Machine-learning estimates, not calculations

surrogate r2SCAN+rVV10 gives R-3m Y2C(0001) on Im-3m Mo(100) a W_sep of 2.89 J/m^2.
surrogate r2SCAN+rVV10 gives a film of P63/mmc ScTe(10-13) on R3m InSe(0001) (remark: this method failed a lab check: work of separation) a W_sep of 1.2 J/m^2.
surrogate r2SCAN+rVV10 gives a film of P63/mmc Ru(10-11) on I41/amd GdVO4(110) (remark: this method failed a lab check: work of separation) a W_sep of 1.55 J/m^2.
surrogate r2SCAN+rVV10 gives Fm-3m LiI(100) on I-43m Ca4Al6O13(100) a W_sep of 0.89 J/m^2.
surrogate r2SCAN+rVV10 gives a film of Pm-3m YZn(100) on Cmcm ScGe(001) a W_sep of 2.21 J/m^2.
surrogate r2SCAN+rVV10 gives a film of P63/mcm Ti5Si3(0001) on I4/mmm TaNi2(110) a W_sep of 4.33 J/m^2.
surrogate r2SCAN+rVV10 predicts that a film of Cmcm BaPd(010) on Fm-3m Cs2ZrCl6(100) (remark: this method failed a lab check: work of separation) has a W_sep of 0.24 J/m^2.
surrogate r2SCAN+rVV10 gives a film of Fm-3m PbS(100) on F-43m CdTe(100) a W_sep of 0.4 J/m^2.